Estimated by a model fitted to DFT

When Au migration by the interstitial mechanism in BeO in P63mc (wurtzite, charge +1) is calculated with ML-estimated r2SCAN, the migration barrier is 0.91 eV. When the S_O-Feᵢ complex in zinc oxide is calculated with surrogate HSE06 (remark: shallow levels aren't counted), the transition level above valence band (+2/+1) is 1.36 eV. We ran estimated HSE06 on the P_Si-Hᵢ complex in silicon and found that its binding energy (positive if they attract) (P_Si(+1) + H_i(+1) → P_Si–H_i(+2)) is -0.48 eV. When the Hf_B-N_B complex in h-boron nitride is calculated with surrogate HSE06 (remark: shallow levels aren't counted), the transition level below conduction band (-1/-2) is 0.13 eV. We ran surrogate r2SCAN on V_Zr-mediated Cu_Zr diffusion in tetragonal zirconia in P4₂/nmc, no. 137 (tetragonal, charge state -6) and found that its migration barrier is 2.59 eV. When the Be_Ga-Ta_Ga complex in gallium antimonide is calculated with ML-estimated HSE06, the binding energy (positive if they attract) (Be_Ga(-1) + Ta_Ga(0) → Be_Ga–Ta_Ga(-1)) is 0.03 eV. We ran ML-HSE06 on the Ge_Si-Liᵢ complex in beta-silicon nitride in P6₃/m, no. 176 and found that its binding energy (positive if they attract) (Fermi level at mid-gap) is 0.09 eV. We ran ML-estimated HSE06 on Lu on Al's site next to interstitial F in alpha-Al2O3 in R-3c (remark: shallow levels aren't counted) and found that its transition level below conduction band (+2/+1) is 8.11 eV.